Please note that all values here are machine-learned estimates of the indicated method's results, not actual calculations or measurements. Some random noise has been added.

ML-estimated HSE06 puts the incremental interstitial binding energy for one Na atom in an interstitial position trapped by a monovacancy with two B substituted in its first shell in Si-I (remark: all defects neutral) at about 3.3 eV.
What does ML-estimated HSE06 give for the E_bind (energy released on pairing) for neutral defects of a defect pair of interstitial Cl and interstitial Li (Cl_i–Li_i) in diamond-cubic Ge? 0.3 eV.
The binding energy for neutral pair from neutral constituents (positive if bound) obtained with ML-estimated HSE06 for Zr on Ge's site next to interstitial Hf in zinc-blende SiGe (F-43m, an ordered alloy) is 2.0 eV.
Note that the ML-estimated HSE06 interstitial trapping energy (energy before capture minus energy after, neutral charge states throughout) for a vacancy with one As on neighbouring lattice sites in diamond-cubic germanium with the Mo interstitial attached is 3.2 eV.
